Estimated by a model fitted to DFT

- w-AlN, extra Cl atom between lattice sites as a nearest neighbour of one Be atom in place of a host Al atom: surrogate HSE06 charge-neutral pair binding energy 3.95 eV
- HfZrO4 (Pc), complex of substitutional tungsten on the hafnium sublattice and a missing zirconium atom, an ordered alloy: ML-predicted HSE06 binding energy (positive if they attract) (between neutral defects) 4.23 eV
- crystalline InGaZnO4, with Ga and Zn ordered in rows, complex of lanthanum on the indium site and substitutional silicon on the oxygen sublattice: surrogate HSE06 binding energy for La_In(0) + Si_O(-1) → La_In–Si_O(-1) -0.02 eV
- hafnon, HfSiO4, single Cl interstitial as a nearest neighbour of a single Hf vacancy: ML-predicted HSE06 (remark: shallow levels aren't counted) transition level below conduction band (+1/0) 5.98 eV
- C-type Y2O3, interstitial O atom with Sc at a site normally held by Y as its nearest neighbour: ML-predicted HSE06 pair binding energy (Sc_Y(0) + O_i(0) → Sc_Y–O_i(0)) 0.21 eV
- BN (P63/mmc), mobile interstitial Cr with charge +1, hexagonal: ML-r2SCAN hopping barrier for long-range diffusion 0.24 eV
- HfO2 (Pca21), Ta_Hf substitution paired with an extra, interstitial lithium atom: ML-predicted HSE06 reaction energy gain for Ta_Hf(-4) + Li_i(+1) → Ta_Hf–Li_i(-3) 1.53 eV
- zinc-blende ZnS (F-43m), Na_Zn-Zr_Zn pair: ML-HSE06 (remark: shallow levels aren't counted) transition level above valence band (+1/0) 2.69 eV
- 3C-SiC, Al substituting for Si immediately neighbouring Sn occupying one Si site: estimated HSE06 (remark: shallow levels aren't counted) 0/-1 level, VBM-referenced 0.29 eV
- rutile TiO2 (P42/mnm), complex of B in place of one Ti atom and F on the O site: ML-estimated HSE06 (remark: shallow levels aren't counted) transition level above valence band (+1/0) 0.47 eV
- wurtzite ZnO, nearest-neighbor pair of a cobalt atom at an interstitial site and a Ti_Zn substitution: ML-HSE06 (remark: shallow levels aren't counted) E_C − ε(+4/+3) 1.87 eV
- β-Si3N4, 1NN complex of Ge at a site normally held by Si with the P-on-Si substitution: surrogate HSE06 Fermi-level-dependent binding energy at mid-gap 0.05 eV